These notes report only estimates from a machine-learned model of what the named methods would give, not calculations or measurements. Some random noise has been added.

Method: estimated HSE06; property: neutral-interstitial binding energy; structure: an extra Mo atom between lattice sites held at the vacancy-centred Mg4V cluster in germanium; value: 2.21 eV.
The value we adopt for the estimated r2SCAN+rVV10 work of separation of the Ta(110)/TiAl-ended antiperovskite-type Ti3AlN(001) stack with an amount of F equivalent to 0.56 ML between the layers (remark: this method has passed no lab check, and failed one on pairs that react) is 1.61 J/m².
Estimated r2SCAN | the B_Si substitutional defect at the boundary between Si(111) and a film of ErS (remark: an idealized interface) | segregation energy (best interface site versus semiconductor bulk, negative values favour pile-up) | 0.2 eV
[estimated r2SCAN] The interfacial dopant segregation energy for the Na_i defect where GdSi meets Ge(001) (remark: an idealized interface) is -1.94 eV.
Next is the complex formed when interstitial C joins a vacancy decorated with one B on adjacent substitutional sites in silicon (remark: all defects neutral), where estimated HSE06 puts the incremental interstitial binding energy at 5.7 eV.
[estimated r2SCAN+rVV10] The relaxed interfacial work of separation for an interface holding an amount of Ti equivalent to 0.17 ML between Cr(110) and rock salt-type VC(110) (remark: this method has passed no lab check, and failed one on pairs that react) is about 3.5 J/m2.
Here the relaxed adhesion energy (work per area to split the interface, minimized over which surface keeps the impurity) for PtCoO2(01-12) (delafossite structure) covered first with a sheet density of 2.9e14 N atoms per cm² and then with Pd(111) (remark: not checked against measurements) is given by estimated r2SCAN as 1.5 J/m2.
